Surrogate-model predictions

1. InGaZnO4 in P2/m, nearest-neighbor pair of a N_i interstitial and a Si atom occupying an O site, an ordered alloy: ML-predicted HSE06 binding energy (positive if they attract) (Si_O(+1) + N_i(0) → Si_O–N_i(+1)) 2.48 eV
2. α-Al2O3, C_i-Na_i complex: ML-estimated HSE06 complex binding energy for total charge +1 0.53 eV
3. orthorhombic Si2N2O, single Cu interstitial and a single Ti atom replacing Si on neighbouring sites: ML-predicted HSE06 pair binding energy (Ti_Si(0) + Cu_i(+2) → Ti_Si–Cu_i(+2)) 0.31 eV
4. diamond-cubic Ge in Fd-3m, complex of substitutional chlorine on the germanium sublattice and substitutional tellurium on the germanium sublattice: ML-estimated HSE06 binding energy (positive if they attract) (Cl_Ge(-1) + Te_Ge(+2) + e⁻ → Cl_Ge–Te_Ge(0)) 1.97 eV
5. sphalerite ZnSe, single Zn vacancy as a nearest neighbour of substitutional Ta on the Zn site: ML-HSE06 equilibrium binding energy at mid-gap 0.86 eV
6. h-BN in P63/mmc, yttrium at a boron site beside substitutional germanium on the boron sublattice: ML-estimated HSE06 binding energy (positive if they attract) (Ge_B(0) + Y_B(0) → Ge_B–Y_B(0)) 0.48 eV
7. diamond cubic Si, Co atom occupying a Si site beside B at a Si site: ML-predicted HSE06 defect-pair binding energy for B_Si(-1) + Co_Si(0) → B_Si–Co_Si(-1) 0.12 eV
8. alpha-GaN, one Zr atom in place of a host Ga atom as a nearest neighbour of substitutional P on the N site: surrogate HSE06 binding energy (Fermi level at mid-gap) -0.21 eV
9. HfZrO4 in Pc, Fe on Hf's site next to K on Hf's site, an ordered alloy: ML-predicted HSE06 complex binding energy, Fe_Hf(0) + K_Hf(+1) → Fe_Hf–K_Hf(+1) 0.89 eV
10. α-quartz SiO2 in P3221, barium on the silicon site paired with zirconium on the silicon site: ML-predicted HSE06 energy lowering upon pairing, Ba_Si(+2) + Zr_Si(0) → Ba_Si–Zr_Si(+2) 0.84 eV
11. monoclinic ZrO2, substitutional Ta on the Zr site with Te substituting for O as its nearest neighbour: estimated HSE06 binding energy in the neutral charge state 0.46 eV
12. fluorite CeO2, scandium in place of one cerium atom next to a Ni_i interstitial: estimated HSE06 binding energy of the +2 complex 1.34 eV
13. 3C-SiC in F-43m, Ge on C's site next to interstitial K: ML-estimated HSE06 binding energy (attraction positive) for Ge_C(0) + K_i(+1) → Ge_C–K_i(+1) 0.21 eV
14. wurtzite AlN, Ca_Al-Cl_N complex: estimated HSE06 defect-pair binding energy for Ca_Al(-1) + Cl_N(+1) → Ca_Al–Cl_N(0) 0.95 eV
15. hafnon, HfSiO4, complex of Cd at a Hf site and a Mg atom occupying a Si site: estimated HSE06 E_B (neutral) 1.28 eV
16. zinc-blende ZnS, Ag substituting for Zn immediately neighbouring an interstitial C atom: surrogate HSE06 energy gain upon Ag_Zn(-1) + C_i(-1) → Ag_Zn–C_i(-2) -0.04 eV
17. rutile SnO2 in P42/mnm, one Al atom in place of a host Sn atom with Cl occupying one O site as its nearest neighbour: ML-predicted HSE06 pair binding energy at total charge 0 1.1 eV
18. zinc-blende GaAs, complex of In on the Ga site and an extra, interstitial Co atom: surrogate HSE06 binding energy (positive if they attract) (In_Ga(0) + Co_i(+1) → In_Ga–Co_i(+1)) 0 eV
19. bixbyite In2O3, substitutional Ca on the In site as a nearest neighbour of one Zn atom in place of a host In atom: ML-predicted HSE06 pair binding energy for a Fermi level at mid-gap -0.09 eV
20. beta-Ga2O3, V_Ga-O_i complex: ML-predicted HSE06 charge-conserving binding energy for v_Ga(-1) + O_i(+1) → v_Ga–O_i(0) 2.28 eV
21. quartz-type GeO2, Ag substituting for Ge next to an extra, interstitial F atom: estimated HSE06 charge-conserving binding energy for Ag_Ge(-3) + F_i(-1) → Ag_Ge–F_i(-4) -1.12 eV
22. baddeleyite-type HfO2, interstitial Cu next to a K interstitial: estimated HSE06 energy lowering upon pairing, Cu_i(-1) + K_i(+1) → Cu_i–K_i(0) 0.62 eV
23. hexagonal La2O3, Mg on the La sublattice and one N atom in an interstitial position side by side: ML-estimated HSE06 E_B (neutral) 2.53 eV
24. 2H-MoS2 in P63/mmc, Be occupying one Mo site and P on the S sublattice side by side: estimated HSE06 neutral-state association energy 1.36 eV
25. zircon, ZrSiO4, complex of substitutional Fe on the Si site and one Sb atom in place of a host Si atom at nearest-neighbour separation: estimated HSE06 stabilization energy of the pair in Fe_Si(+1) + Sb_Si(+1) → Fe_Si–Sb_Si(+2) -0.17 eV
26. cubic AlAs, complex of Be at a site normally held by Al and Ti occupying one Al site at nearest-neighbour separation: estimated HSE06 pair binding energy (Be_Al(-1) + Ti_Al(0) → Be_Al–Ti_Al(-1)) 0.05 eV
27. C-type Y2O3, Si_O-N_i pair: ML-HSE06 energy gain upon Si_O(-2) + N_i(-1) → Si_O–N_i(-3) 0.62 eV
28. wurtzite BeO, In_Be-P_Be complex: estimated HSE06 binding energy (positive if they attract) (In_Be(+1) + P_Be(+3) → In_Be–P_Be(+4)) -2.3 eV
29. cubic BAs in F-43m, vacancy left by a missing As atom immediately neighbouring Sb occupying one B site: ML-predicted HSE06 E_B (neutral) 3.92 eV
30. diamond (C), Cu_i defect adjacent to Al on the C sublattice: ML-HSE06 energy lowering upon pairing, Al_C(-1) + Cu_i(0) → Al_C–Cu_i(-1) 0.4 eV
31. β-Si3N4 in P63/m, 1NN complex of a single Sr atom replacing Si with Ti substituting for Si: surrogate HSE06 energy released by the reaction Sr_Si(0) + Ti_Si(0) → Sr_Si–Ti_Si(0) 0.68 eV
32. periclase (MgO), complex of magnesium substituting for oxygen and niobium in place of one magnesium atom: ML-estimated HSE06 reaction energy gain for Mg_O(+1) + Nb_Mg(+1) → Mg_O–Nb_Mg(+2) 1.63 eV